Surrogate-model predictions

MnPd(110) [P4/mmm]/LaCd(110) [Pm-3m] stack by ML-r²SCAN+rVV10 => work of separation per unit area 2.5 J/m^2
film of Ag(001) on Zr-terminated ZrB2(0001) by ML-r²SCAN+rVV10 (remark: this method has passed no lab check, and failed one on pairs that react) => interface separation energy 3.3 J/m^2